Estimates, from a fitted model

Columns: ML-estimated dielectric constant; ML-estimated point of fusion [kelvins]; ML-estimated volume per atom V₀ [Å³/atom]; ML-estimated Debye temperature [kelvins]; ML-estimated energy gap [eV]
indium yttrium vanadium oxide (In₀.₇₂Y₀.₂₈VO₄): 10.8, 1600, 13.26, 417, 3.06
yttrium titanium bismuth oxide (YTiBiO₆): 20.7, 1800, 12.82, 424, 2.70
CrTe2F11: 6.9, 590, 14.65, 239, 3.38
BaCl₂Li₆O₁₅Si₃: 6.9, 1100, 11.94, 479, 7.00
Er0.97Ca0.03MnO3: 17.4, 2100, 11.60, 451, 1.34
I4̄2d AsB₂P: 9.5, 2100, 12.62, 762, 2.01
barium zirconium titanium oxide (BaZr₀.₄Ti₀.₆O₃): 123, 2400, 13.59, 498, 3.21
Na₂O₁₀Si₄Zn: 6.1, 1300, 13.07, 480, 6.34
Pr₀.₀₁Ce₀.₉₉PO₄: 10.9, 1900, 12.51, 484, 4.26
Ba₂InNbMo₀.₀₁₂Ti₀.₀₀₈O₆.₀₆: 31.2, 2300, 14.16, 456, 3.54
CdGe₂S₇Sr₂: 9.7, 1200, 24.7, 265, 3.06
O₈Sr₂Te₃: 11.9, 1200, 17.32, 256, 3.81
P4mm Cr0.1O6PbSrTi1.9: 459, 1600, 12.33, 395, 3.19
dimagnesium carbide (Mg₂C): 15.3, 1800, 13.51, 795, 1.62
Fe₅Gd₃O₇P₃Zn: 20.9, 1700, 13.58, 383, 0.91
Sr2NdNbO6: 30.7, 2500, 14.60, 418, 3.88